Crystal	Method	Remark	Electron barrier from the first layer into the second [eV]
In0.6875Al0.3125As0.875Sb0.125/In0.6875Al0.25Ga0.0625P0.375Sb0.625 on GaSb(110)	ML-HSE06 + spin-orbit coupling	this method failed a lab check	0.51
In0.5625Al0.4375As0.9375P0.0625/InAs0.25P0.75 on GaSb(110)	ML-HSE06 + spin-orbit coupling	this method failed a lab check	-0.19
junction between Zn0.4375Mg0.5625S0.25Se0.75 and Si0.40625Ge0.59375, strained to AlAs (110)	ML-HSE06 + spin-orbit coupling	this method failed a lab check	-0.25
junction between CdS and Zn0.5Mg0.5Se, strained to Zn0.5Mg0.5Se (001)	ML-HSE06 + spin-orbit coupling	this method failed a lab check	0.96
junction between Al0.0625Ga0.9375As0.375P0.625 and In0.0625Al0.9375As0.0625P0.9375, strained to GaAs (110)	ML-HSE06 + spin-orbit coupling	this method failed a lab check	-0.32
junction between Al0.3125Ga0.6875As0.875Sb0.125 and In0.3125Al0.25Ga0.4375As, strained to InP (110)	ML-HSE06 + spin-orbit coupling	this method failed a lab check	-0.11
junction between AlAs0.0625Sb0.9375 and Al0.625Ga0.375As0.75Sb0.25, strained to GaSb (001)	ML-HSE06 + spin-orbit coupling	this method failed a lab check	-0.51
junction between ZnS0.6875Te0.3125 and In0.625Al0.1875Ga0.1875P, strained to GaAs (110)	ML-HSE06 + spin-orbit coupling	this method failed a lab check	0.12
junction between In0.5625Al0.4375As and In0.875Ga0.125As0.3125P0.6875, strained to InP (001)	ML-HSE06 + spin-orbit coupling	this method failed a lab check	-0.27
In0.4375Al0.4375Ga0.125As/In0.125Al0.875P0.6875Sb0.3125 on InP(001)	ML-HSE06 + spin-orbit coupling	this method failed a lab check	0.11
Ge/Si0.03125Ge0.96875 on Si0.90625Sn0.09375(001)	ML-HSE06 + spin-orbit coupling	this method failed a lab check	-0.01
junction between In0.25Ga0.75N and ZnO, strained to Al0.1875Ga0.8125N (10−10)	ML-HSE06 + spin-orbit coupling	this method failed a lab check	0.26
junction between Ge and Al0.25Ga0.75As, strained to Si0.96875Ge0.03125 (001)	ML-HSE06 + spin-orbit coupling	this method failed a lab check	0.03
junction between Al0.3125Ga0.6875As0.6875Sb0.3125 and AlAs0.4375Sb0.5625, strained to InP (001)	ML-HSE06 + spin-orbit coupling	this method failed a lab check	0.26
junction between AlSb and In0.0625Al0.25Ga0.6875As0.4375Sb0.5625, strained to GaAs (001)	ML-HSE06 + spin-orbit coupling	this method failed a lab check	0.32
junction between Si0.46875Ge0.53125 and Si, strained to Si0.625Ge0.375 (110)	ML-HSE06 + spin-orbit coupling	this method failed a lab check	-0.29
junction between GaAs0.9375Sb0.0625 and InAs, strained to GaAs (001)	ML-HSE06 + spin-orbit coupling	this method failed a lab check	-0.54
junction between In0.1875Al0.6875Ga0.125P and Al0.0625Ga0.9375As0.125P0.875, strained to AlAs0.6875P0.3125 (001)	ML-HSE06 + spin-orbit coupling	this method failed a lab check	0.18
junction between In0.9375Ga0.0625As and InAs0.3125P0.6875, strained to InP (001)	ML-HSE06 + spin-orbit coupling	this method failed a lab check	0.32
junction between In0.125Ga0.875As and Si0.59375Ge0.40625, strained to In0.4375Ga0.5625As (001)	ML-HSE06 + spin-orbit coupling	this method failed a lab check	-0.14
junction between In0.0625Al0.9375P and In0.625Ga0.375P, strained to GaAs (001)	ML-HSE06 + spin-orbit coupling	this method failed a lab check	0.25
junction between MgS and In0.375Al0.625P, strained to InP (110)	ML-HSE06 + spin-orbit coupling	this method failed a lab check	-0.44
junction between InAs0.875Sb0.125 and In0.25Ga0.75Sb, strained to InAs0.4375Sb0.5625 (001)	ML-HSE06 + spin-orbit coupling	this method failed a lab check	0.65
junction between In0.5625Al0.4375As0.0625P0.9375 and In0.6875Ga0.3125As, strained to InP (001)	ML-HSE06 + spin-orbit coupling	this method failed a lab check	-0.85